Learned estimates of DFT results for known or invented materials:

## Bi2O3 in P2_1/c, bismuth-site germanium (Ge_Bi), under the most favorable growth conditions for the defect
ML-r²SCAN with HSE06 band edges results
remark: further charges may be stable
formation energy with Fermi level at valence band top (charge -1): 3.7 eV

## palmierite-type Ba3(PO4)2, oxygen-site fluorine (F_O), under the most favorable growth conditions for the defect
ML-r²SCAN with HSE06 band edges results
remark: further charges may be stable
formation energy with Fermi level at valence band top (charge -1): 6.9 eV

## γ-MnSe, selenium antisite on the manganese site (Se_Mn), under the most favorable growth conditions for the defect
ML-r²SCAN with HSE06 band edges results
remark: further charges may be stable
formation energy with Fermi level at valence band top (charge -1): 3.6 eV

## Y2TiO5 in Pnma, Mg on Y's site, in the growth that favours it most
ML-r²SCAN with HSE06 band edges results
remark: further charges may be stable
formation energy with Fermi level at valence band top (charge -1): 3.5 eV

## Al2Ga2SiGeTe2 in P-1, aluminum-site ytterbium (Yb_Al), under the most favorable growth conditions for the defect
ML-r²SCAN+rVV10 with HSE06 band edges results
remark: further charges may be stable
formation energy with Fermi level at valence band top (charge -1): 3.0 eV

## Al4CdSbTeAs3 in P-1, aluminum antisite on the cadmium site (Al_Cd), under the most favorable growth conditions for the defect
ML-r²SCAN+rVV10 with HSE06 band edges results
remark: further charges may be stable
formation energy with Fermi level at valence band top (charge -1): 2.7 eV

## ScInTe3 in Cmc2_1, indium-site vacancy (V_In), under the most favorable growth conditions for the defect
ML-r²SCAN+rVV10 with HSE06 band edges results
remark: further charges may be stable
formation energy with Fermi level at valence band top (charge -1): 1.8 eV

## Li2CN2 in I4/mmm, lithium-site cobalt (Co_Li), under the most favorable growth conditions for the defect
ML-r²SCAN with HSE06 band edges results
remark: further charges may be stable
formation energy with Fermi level at valence band top (charge -1): 6.7 eV